Neural-network predictions for real and hypothetical materials (not calculations):

compound; space group; theory; result
titanium (0001)/calcium titanate (001) interface; -; ML-r2SCAN+rVV10 with HSE06 band edges; Schottky barrier height for electrons -0.03 eV
ordered RbTe0.5Se1.5; P213; ML-r2SCAN+rVV10; effective mass of electrons 2.63 m_e